# Properties predicted by machine learning

Task: estimate the ML-r2SCAN meta-GGA result for TaNi4Pd in P-43m.
Answer: resistivity times mean free path 16.3 ×10⁻¹⁶ Ω m²

Task: estimate the ML-r2SCAN meta-GGA result for Hf2Al3Si in Pmm2.
Answer: resistivity times mean free path 19.4 ×10⁻¹⁶ Ω m²

Task: estimate the ML-r2SCAN meta-GGA result for V12Rh3Al in Pnnm.
Answer: resistivity times mean free path 17.4 ×10⁻¹⁶ Ω m²

Task: estimate the ML-r2SCAN meta-GGA result for Pd2TiZr2Gd3 in Imm2.
Answer: resistivity times mean free path 22.6 ×10⁻¹⁶ Ω m²

Q: What does ML-r2SCAN meta-GGA give for NbAlB in Cmcm?
A: The resistivity times mean free path is 13.4 ×10⁻¹⁶ Ω m².

Q: What does ML-r2SCAN meta-GGA give for NiPd3Ge2 in Pm?
A: The resistivity times mean free path is 20.5 ×10⁻¹⁶ Ω m².

Q: What does ML-r2SCAN meta-GGA give for Zn3NiTi2 in P6_3/mmc?
A: The resistivity times mean free path is 15.9 ×10⁻¹⁶ Ω m².

Q: What does ML-r²SCAN+rVV10 give for Ti2Te in P4/nmm?
A: The resistivity times mean free path is 22.4 ×10⁻¹⁶ Ω m².

Q: What does ML-r2SCAN meta-GGA give for Ir9Mg2U in P6_3/mmc?
A: The resistivity times mean free path is 14.3 ×10⁻¹⁶ Ω m².

Q: What does ML-r2SCAN meta-GGA give for Al4Ta2Ca in C2/m?
A: The resistivity times mean free path is 18.7 ×10⁻¹⁶ Ω m².

Task: estimate the ML-r2SCAN meta-GGA result for ZnIrYLa in P2_1/c.
Answer: resistivity times mean free path 22.1 ×10⁻¹⁶ Ω m²

Q: What does ML-r2SCAN meta-GGA give for Ga3RuCo2 in P4/mmm?
A: The resistivity times mean free path is 16.0 ×10⁻¹⁶ Ω m².

Q: What does ML-r2SCAN meta-GGA give for Ag5Au3Ba2 in Ibam?
A: The resistivity times mean free path is 26.9 ×10⁻¹⁶ Ω m².

Q: What does ML-r2SCAN meta-GGA give for Mn2Er3Ge4 in C2/m?
A: The resistivity times mean free path is 41.1 ×10⁻¹⁶ Ω m².

Task: estimate the ML-r2SCAN meta-GGA result for Co3ZrTi2 in Cmmm.
Answer: resistivity times mean free path 12.7 ×10⁻¹⁶ Ω m²

Q: What does ML-r2SCAN meta-GGA give for Rb2CuY2 in Immm?
A: The resistivity times mean free path is 34.2 ×10⁻¹⁶ Ω m².

Q: What does ML-r2SCAN meta-GGA give for Al3Ni2La in Cmcm?
A: The resistivity times mean free path is 20.7 ×10⁻¹⁶ Ω m².

Q: What does ML-r2SCAN meta-GGA give for AlHf2O in P6_3/mmc?
A: The resistivity times mean free path is 15.9 ×10⁻¹⁶ Ω m².

Q: What does ML-r2SCAN meta-GGA give for Zn9Cu3Ca in C2/m?
A: The resistivity times mean free path is 12.0 ×10⁻¹⁶ Ω m².

Q: What does ML-r2SCAN meta-GGA give for SnIrRhRu in I-4m2?
A: The resistivity times mean free path is 11.7 ×10⁻¹⁶ Ω m².

Q: What does ML-r2SCAN meta-GGA give for Cr4GeN2 in Cmcm?
A: The resistivity times mean free path is 24.6 ×10⁻¹⁶ Ω m².

Task: estimate the ML-r2SCAN meta-GGA result for CoCaBaSi3 in Fmmm.
Answer: resistivity times mean free path 30.9 ×10⁻¹⁶ Ω m²

Q: What does ML-r2SCAN meta-GGA give for Ta8Rh4Nb in I4/mmm?
A: The resistivity times mean free path is 16.1 ×10⁻¹⁶ Ω m².

Task: estimate the ML-r2SCAN meta-GGA result for Cu6Sc7CaP5 in P4/mmm.
Answer: resistivity times mean free path 23.1 ×10⁻¹⁶ Ω m²